K4Re6S13 in C2/c / ML-r2SCAN+rVV10 / predicted energy gap: 1.6 eV
Ba2VO3(PO4) in Cm / ML-r2SCAN+U and HSE06 / electronic part of the relative permittivity (εel): 2.9
amorphous Fe38Si27Ti20Al15 oxide / ML-r2SCAN+rVV10 (remark: a learned potential made the glass) / modulus of elasticity: 89 GPa
Zr2Pt3(001) slab in Cmcm / ML-r2SCAN / WF: 4.3 eV